# Values estimated by a neural network (not simulated directly)

We ran ML-r²SCAN+rVV10 on Nb$_2$Tl$_5$S$_4$Br$_9$ (Immm, No. 71) and found that its electron effective mass is 3.2 m_e. We ran ML-DFT (r2SCAN) on CaBaLi$_2$P$_2$ (P-3m1, No. 164) and found that its electron effective mass is 0.52 m_e. We ran ML-r²SCAN+rVV10 on BiNaKFr (P-3m1, No. 164) and found that its electron effective mass is 0.102 m_e. We ran ML-r²SCAN+U on V$_3$Y$_2$O$_7$ (P-1, No. 2) and found that its electron effective mass is 8.5 m_e. We ran ML-DFT (r2SCAN) on BiErSe$_2$S$_2$ (P2$_1$/c, No. 14) and found that its electron effective mass is 0.35 m_e. When NpTlCs$_2$S$_4$ (P2/m, No. 10) is calculated with ML-r²SCAN+rVV10, the electron effective mass is 4.7 m_e. We ran ML-DFT (r2SCAN) on Sr2RhO5 (Pna21) and found that its electron effective mass is 10.9 m_e. We ran ML-r²SCAN+rVV10 on HgAg$_2$SiSe$_3$S (P4/nmm, No. 129) and found that its electron effective mass is 0.148 m_e. We ran ML-r²SCAN+rVV10 on IrFr$_2$Cl$_5$F (P2$_1$/m, No. 11) and found that its electron effective mass is 22.3 m_e. When C$_{13}$H$_5$Cl$_4$Bi$_2$S (P-1, No. 2) is calculated with ML-r²SCAN+rVV10, the electron effective mass is 1.48 m_e. We ran ML-r²SCAN+rVV10 on CaRbI$_3$ (Cmcm, No. 63) and found that its electron effective mass is 0.74 m_e. We ran ML-r²SCAN+U on WFe$_2$O$_4$ (P2$_1$, No. 4) and found that its electron effective mass is 5.4 m_e. When BiCsO$_2$ (C2/c, No. 15) is calculated with ML-r²SCAN+rVV10, the electron effective mass is 0.89 m_e. We ran ML-DFT (r2SCAN) on NiTaHoO$_5$ (P2/c, No. 13) and found that its electron effective mass is 5.9 m_e. We ran ML-DFT (r2SCAN) on CaN$_6$ (P2$_1$/m, No. 11) and found that its electron effective mass is 1.44 m_e. When CrCsRb$_2$H$_6$ (Fm-3m, No. 225) is calculated with ML-r²SCAN+U+rVV10, the electron effective mass is 0.95 m_e. When Mo$_2$Sr$_2$BaO$_7$ (C2/c, No. 15) is calculated with ML-r²SCAN+U, the electron effective mass is 1.53 m_e. When NaTl4Br5 (Immm) is calculated with ML-r²SCAN+rVV10, the electron effective mass is 0.43 m_e. We ran ML-r²SCAN+U on W$_3$MoRbK$_4$Cs$_3$F$_{24}$ (P1, No. 1) and found that its electron effective mass is 20.8 m_e. We ran ML-DFT (r2SCAN) on TiMg$_4$HfNd$_2$O$_{11}$ (Imm2, No. 44) and found that its electron effective mass is 5.8 m_e. When K8ThMo6O24 (Fdd2) is calculated with ML-DFT (r2SCAN), the electron effective mass is 13.1 m_e. We ran ML-DFT (r2SCAN) on InYBaO$_4$ (Pca2$_1$, No. 29) and found that its electron effective mass is 0.44 m_e. When Ba2AtO6H (P1) is calculated with ML-DFT (r2SCAN), the electron effective mass is 0.94 m_e. We ran ML-r²SCAN+rVV10 on Ba8As3PBr4 (R-3m) and found that its electron effective mass is 0.47 m_e. When CuGd$_4$LiO$_8$ (Cmmm, No. 65) is calculated with ML-DFT (r2SCAN), the electron effective mass is 1.48 m_e. We ran ML-r²SCAN+U on CeLa$_3$O$_4$Cl$_4$ (Pmm2, No. 25) and found that its electron effective mass is 2.15 m_e. When Ga$_3$K$_3$Te$_2$O$_{12}$ (Ia-3d, No. 230) is calculated with ML-DFT (r2SCAN), the electron effective mass is 0.37 m_e. We ran ML-r²SCAN+rVV10 on IrAsSe (R-3) and found that its electron effective mass is 0.61 m_e. When Ba$_3$B$_{10}$O$_{17}$Cl$_2$ (C2/c, No. 15) is calculated with ML-DFT (r2SCAN), the electron effective mass is 0.77 m_e. We ran ML-r²SCAN+rVV10 on Sr4As2S (Fd-3m) and found that its electron effective mass is 0.33 m_e. We ran ML-r²SCAN+rVV10 on AcSeBr (P2$_1$/c, No. 14) and found that its electron effective mass is 0.84 m_e. We ran ML-r²SCAN+U on BaSP$_2$O$_8$ (P-1, No. 2) and found that its electron effective mass is 1.35 m_e.